Here, B0.9Ga0.1N has an ML-estimated bandgap of 5.0 electronvolts.
Moreover, Ba₂Cl₂MgO₂ (I4/mmm) has an ML-estimated static dielectric constant of 12.3.
Hint: Ir₀.₁Pt₀.₉ has an ML-estimated Debye temperature θ_D of 232 K.
ML-estimated bulk modulus of Re₀.₁₅Fe₀.₈₅ (P6₃/mmc) is 210 GPa at RT.
Ba₃O₆RhSm's room-temperature ML-estimated static permittivity is 17.
Thanks — so Ir₂Ni (space group Fd3̄m) has an ML-estimated shear modulus of 130 GPa, right?
The ML-estimated C44 associated with HO₃P is 47.4 gigapascals.
entry: F₃FeH₁₅N₅ | ML-estimated band gap | 3.5 electronvolts
OK so InAs0.44Sb0.56 has an ML-estimated energy gap of 0.25 eV.
OK so FeGeMn₃ has an ML-estimated specific resistance of 767 microhm-centimetres.
As discussed, the ML-estimated work function of R3̄m Sr₀.₉₉Ca₀.₀₁ is 2.57 electronvolts.
Parameter used for Ta₀.₉₉In₀.₀₁S₂ — ML-estimated enthalpy of formation: -1.18 eV/atom
Moreover, Ce₀.₉₇Y₀.₀₃ has an ML-estimated second-order elastic constant C33 of 63 GPa.
Here, Ge2Bi3H3S7 has an ML-estimated electron effective mass of 0.0471 m₀.
The ML-estimated volume per atom shown by Cs₂Ga₄Hg₂S₅Te₄ is 30 Å^3.
Meanwhile, the ML-estimated lattice constant c of Ba₃Ca₄KMg₃O₂₈V₇ (space group P6₃mc) is 0.76 nm.